BrHHg [P4/nmm, no. 129] by ML-r²SCAN -> me* 0.28 m_e
non-crystalline gallium aluminum oxynitride (Ga0.57Al0.43O0.814N0.458) by ML-r²SCAN (remark: a learned potential made the glass) -> estimated E_gap (incl. tail states) 2.55 eV
non-crystalline Al0.54Si0.24Sr0.22Ox by ML-r²SCAN with HSE06's shift (remark: a learned potential made the glass; this method failed a lab check) -> estimated Tauc bandgap Eg 5.84 eV
(Ho,Ca)Ox-inserted amorphous SiO2/HfO2 (inserted cations: 75% Ho, 25% Ca) by ML-r²SCAN (remark: a learned potential made the glass; this method failed a lab check; the HfO2 is largely crystalline) -> change in threshold voltage -0.503 V
PdRu5V4 [P4/mmm, no. 123] by ML-r²SCAN -> bulk elastic modulus 253 GPa
amorphous Si58Y37Al5 oxide by ML-r²SCAN (remark: a learned potential made the glass) -> estimated E_gap (incl. tail states) 4.69 eV
TlMgB5O10 [P21/c], (100) surface by ML-r²SCAN -> specific surface energy 0.92 J/m2
O5V4 [I4/m, no. 87] by ML-r²SCAN+U -> bulk elastic modulus 185 GPa